Task: estimate the ML-r²SCAN result for a TaN/AlP(001) Schottky contact.
Answer: interface energy -0.75 J/m²

Task: estimate the ML-r²SCAN result for ErSi on InGaAs2(001).
Answer: interface energy -0.41 J/m²

Q: What does ML-r²SCAN give for a Ti3Ir/CdZnTe2(001) Schottky contact?
A: The interface energy is 0.35 J/m².

Q: What does ML-r²SCAN give for a NiAs/In2AsP(001) Schottky contact?
A: The interface energy is 0.85 J/m².

Q: What does ML-r²SCAN give for a Re/InAs(110) Schottky contact?
A: The interface energy is 1.43 J/m².

Q: What does ML-r²SCAN give for a Hf2Pd/ZnS(001) Schottky contact?
A: The interface energy is -0.11 J/m².

Q: What does ML-r²SCAN give for a Ni2Ge/AlN(10-10) Schottky contact?
A: The interface energy is 2.22 J/m².

Task: estimate the ML-r²SCAN result for a Ti2Pd/GaSb(110) Schottky contact.
Answer: interface energy 0.35 J/m²

Task: estimate the ML-r²SCAN result for an YPt3/GaN(000-1) Schottky contact.
Answer: interface energy 1.03 J/m²

Task: estimate the ML-r²SCAN result for a V2Ga5/CdTe(001) Schottky contact.
Answer: interface energy 1.04 J/m²

Task: estimate the ML-r²SCAN result for Co2Si on InGaP2(001).
Answer: interface energy 1.23 J/m²

Task: estimate the ML-r²SCAN result for GdSi2 on 6H-SiC(0001).
Answer: interface energy 1.52 J/m²